Estimated by a model fitted to DFT

[surrogate r2SCAN+rVV10] Sn(100) on Ta2O5(110) (B-type pentoxide structure) (remark: this method failed a lab check: a work of adhesion's change between two substrates): interfacial cleavage energy = 0.6 J/m^2
[surrogate r2SCAN+rVV10] TiB (001) [Pnma] on a TaP (001) [I4_1md] substrate: work of separation (WoS) = 4.31 J/m^2
[surrogate r2SCAN+rVV10] Ga2O3 (01-12) [R-3c] on a MgGeN2 (010) [Pna2_1] substrate: work of separation (WoS) = 3.17 J/m^2
[surrogate r2SCAN+rVV10] BaI2 (001) [Pnma] on a BeO (0001)A [P6_3mc] substrate: work of separation (WoS) = 0.54 J/m^2
[surrogate r2SCAN+rVV10] RuAl(110) on CaTiO3(100) (orthorhombic perovskite structure) (remark: this method failed a lab check: a work of adhesion's change between two substrates): interfacial cleavage energy = 1.5 J/m^2
[surrogate r2SCAN+rVV10] PtSi (100) [Pnma] on a CaCrO4 (110) [I4_1/amd] substrate (remark: this method failed a lab check: work of separation): work of separation (WoS) = 1.22 J/m^2
[surrogate r2SCAN+rVV10] SrAgP (10-12) [P6_3/mmc] on a HfSe2 (0001) [P-3m1] substrate: work of separation (WoS) = 0.69 J/m^2
[surrogate r2SCAN+rVV10] BaMoO3 (111) [Pm-3m] on a LuPO4 (110) [I4_1/amd] substrate (remark: this method failed a lab check: work of separation): work of separation (WoS) = 1.7 J/m^2
[surrogate r2SCAN+rVV10] Pm-3m VRh3(110) on Fm-3m TiN(100): work of separation (WoS) = 2.87 J/m^2
[surrogate r2SCAN+rVV10] Tl (0001) [P6_3/mmc] on a KMnF3 (100) [Pm-3m] substrate (remark: this method failed a lab check: work of separation): work of separation (WoS) = 0.51 J/m^2
[surrogate r2SCAN+rVV10] Tm2O2S (0001) [P-3m1] on a SrCaSi (001) [Pnma] substrate: work of separation (WoS) = 1.13 J/m^2
[surrogate r2SCAN+rVV10] TaB2 (10-11) [P6/mmm] on a CdSnAs2 (110) [I-42d] substrate (remark: this method failed a lab check: work of separation): work of separation (WoS) = 1.42 J/m^2
[surrogate r2SCAN+rVV10] Mg (0001) [P6_3/mmc] on a Pd13Te3 (111) [Fd-3m] substrate: work of separation (WoS) = 3.29 J/m^2
[surrogate r2SCAN+rVV10] Pm-3m YZn(100) on P63/mmc Os(0001): work of separation (WoS) = 3.84 J/m^2
[surrogate r2SCAN+rVV10] CoPt (100) [P4/mmm] on a Ta2O5 (110) [C2/c] substrate (remark: this method failed a lab check: work of separation): work of separation (WoS) = 1.34 J/m^2
[surrogate r2SCAN+rVV10] CoSi2 (111) [Fm-3m] on a RbLuSe2 (10-14) [R-3m] substrate (remark: this method failed a lab check: work of separation): work of separation (WoS) = 0.64 J/m^2
[surrogate r2SCAN+rVV10] Pm-3n Nb3Sn(111) on Fm-3m PbSe(111) (remark: this method failed a lab check: work of separation): work of separation (WoS) = 2.02 J/m^2
[surrogate r2SCAN+rVV10] P63/mmc MgMoN2(0001) on R-3 CaPdF6(01-12): work of separation (WoS) = 5.13 J/m^2
[surrogate r2SCAN+rVV10] WN (10-10) [P-6m2] on a WC (11-20) [P-6m2] substrate: work of separation (WoS) = 3.37 J/m^2
[surrogate r2SCAN+rVV10] SrTl (110) [Pm-3m] on a ThRh3 (111) [Pm-3m] substrate: work of separation (WoS) = 2.24 J/m^2
[surrogate r2SCAN+rVV10] Co (10-10) [P6_3/mmc] on a Cu3Au (100) [Pm-3m] substrate: work of separation (WoS) = 3.49 J/m^2
[surrogate r2SCAN+rVV10] Pm-3m LaZn(111) on P63/mmc WS2(0001) (remark: this method failed a lab check: work of separation): work of separation (WoS) = 1.08 J/m^2
[surrogate r2SCAN+rVV10] Pm-3m YPt3(100) on Pnma Bi2S3(100) (remark: this method failed a lab check: work of separation): work of separation (WoS) = 1.65 J/m^2
[surrogate r2SCAN+rVV10] Ti (0001) [P6_3/mmc] on a LaRu2 (111) [Fd-3m] substrate: work of separation (WoS) = 3.27 J/m^2